Output of a DFT surrogate for materials that may not exist (not calculations).

Ca2Cs4GePb [Amm2]
functional: ML-r²SCAN
predicted direct gap Eg,dir with spin-orbit coupling included: 0.42 eV

Lu2MgNiO12Rh2Ru2 [C2/m]
functional: ML-r²SCAN
predicted direct gap Eg,dir with spin-orbit coupling included: 0.48 eV

KTlSb4 [Pnma]
functional: ML-r2SCAN+rVV10
predicted direct gap Eg,dir with spin-orbit coupling included: 0.39 eV

Na2Cr3Te6Pb9O34 [P21/c]
functional: ML-r²SCAN
predicted direct gap Eg,dir with spin-orbit coupling included: 1.89 eV

Cs2MoSe4 [Pnma]
functional: ML-HSE06
predicted direct gap Eg,dir with spin-orbit coupling included: 1.80 eV

O6ScY3 [Ia-3]
functional: ML-GW (G0W0@r2SCAN)
predicted direct gap Eg,dir with spin-orbit coupling included: 5.93 eV

InNa2S4Tl [I-4]
functional: ML-HSE06
predicted direct gap Eg,dir with spin-orbit coupling included: 2.44 eV

SrSnO2 [R-3m]
functional: ML-HSE06
predicted direct gap Eg,dir with spin-orbit coupling included: 2.34 eV

KRhF4 [I4/mcm]
functional: ML-r²SCAN
predicted direct gap Eg,dir with spin-orbit coupling included: 1.66 eV

AlBr2I [C2/m]
functional: ML-HSE06
predicted direct gap Eg,dir with spin-orbit coupling included: 4.23 eV

Ag3Te(PTe4)3 [P21/m]
functional: ML-HSE06
predicted direct gap Eg,dir with spin-orbit coupling included: 0.74 eV

BaCePH2 [Cmcm]
functional: ML-HSE06
predicted direct gap Eg,dir with spin-orbit coupling included: 1.21 eV